Estimated by a model fitted to DFT

Fm-3m LuS(100) on a Fd-3m Ti2C(100) substrate by ML-predicted r2SCAN+rVV10 → work of separation 1.76 J/m²
Cmcm ZrGe2(010) on an Amm2 BaTiO3(010) substrate by ML-predicted r2SCAN+rVV10 (remark: this method failed a lab check: work of separation) → work of separation 1.58 J/m²
R-3m AgScO2(01-12) on R-3m BaTiF6(10-10) by ML-predicted r2SCAN+rVV10 → work of separation 0.67 J/m²
Pm-3m FeNi3(111) on an I4/mmm SrO2(001) substrate by ML-predicted r2SCAN+rVV10 (remark: this method failed a lab check: work of separation) → work of separation 3.61 J/m²